Surrogate-model predictions:

With ML-r²SCAN+U+rVV10, we obtain for Mn3V5RuCl20 (C2/m) an average electron effective mass of 13.9 m₀.
Calculations on orthorhombic Ti$_4$AlSi$_7$ (No. 25) with ML-r2SCAN yield a predicted band-gap energy of 0.00 eV.
With ML-HSE06, we obtain for monoclinic NaLi$_2$H$_9$C$_6$N$_6$O$_9$ (No. 12) an optical dielectric constant of 2.54.
Calculations on triclinic Rb$_2$PbO$_2$ (No. 2) with ML-r²SCAN+rVV10 yield a modulus of rigidity (G) of 11.5 GPa.